Surrogate-model predictions

## CuAu3(100) on top of indium phosphide (110)
ML-estimated r2SCAN+rVV10 results
remark: this method failed a lab check: work of separation
work of interfacial separation: 1.75 J/m²